# Properties predicted by machine learning

Calculations on a-Zr0.72La0.19Hf0.09O1.91 with ML-r2SCAN (remark: a learned potential made the glass) yield a static dielectric constant ε_0 of 24.0.
With ML-r2SCAN+D3, we obtain for a-S0.41Sb0.32Ge0.14Ga0.13 (remark: a learned potential made the glass) an estimated bandgap without tail states of 1.36 eV.
Calculations on the (100) surface of KLi3GeO4 (I4/m) with ML-r2SCAN yield an E_surf of 0.79 J m⁻².
Calculations on trigonal Hf3TiB2N3 (P3m1) with ML-r2SCAN yield an estimated bandgap energy of 0.00 eV.
Calculations on triclinic Mg13InS7Se7 (P1) with ML-HSEsol yield an estimated bandgap energy of 1.40 eV.
Calculations on triclinic gallium tantalum oxide Ga2TaO5 (P1) with ML-r2SCAN yield an ε(0) of 25.9.
Calculations on the (201) face of monoclinic La3CSe2 (C2/c) with ML-r2SCAN yield an adsorption energy E_ads of O at the r2SCAN level of -2.40 eV.
Calculations on amorphous silicon zirconium aluminum oxynitride (Si0.45Zr0.39Al0.16O0.768N0.768) with ML-r2SCAN (remark: a learned potential made the glass) yield a static dielectric constant ε_0 of 14.8.